Predictions of a model fitted to DFT for known or invented materials

Q: What does ML-r2SCAN+rVV10 and r2SCAN give for Ba₅CaSe₆ [C2/m]?
A: The sum of infrared (IR) band intensities is 2460 km/mol.

Task: estimate the ML-r2SCAN+rVV10 and r2SCAN result for AgSbTeSe [I212121].
Answer: sum of infrared (IR) band intensities 736 km/mol